These calculated values have been blurred a little, so none is exact.

The approximate HSE data give the binding energy (positive if they attract) (Fermi level at the conduction band's bottom) for gallium on the silicon site next to boron on the silicon site in 4H-SiC (No. 186) as -0.82 eV.
The table lists the approximate r²SCAN segregation energy (from the interior of Si0.5Ge0.5) for Tl in place of Ge or Si at the interface of Si0.5Ge0.5 on Si(001) (1.69×10¹⁴ per cm²) (remark: the alloy is an ordered stand-in) as 0.09 eV.
For the top of the highest hop in which the guest moves of diffusion of the Ge_Ta-V_Ta complex in rock-salt TaC (remark: The lowest form has the vacancy as far from the guest as the definition allows, so they may repel, and be kept together only by the definition), approximate r²SCAN yields about 1.31 eV.
Q: What is the approximate r2SCAN+rVV10 with HSE06 band edges electron barrier from the lower sheet into the upper for 1L-Mo0.5W0.5Te2/1L-PtTeSe? A: 0.5 eV.
The short answer is that the approximate HSE binding energy (positive if they attract) (between neutral defects) for an interstitial hydrogen atom next to silicon on the hafnium site in monoclinic HfZrO4 (No. 7, ordered alloy) is 1.0 eV.
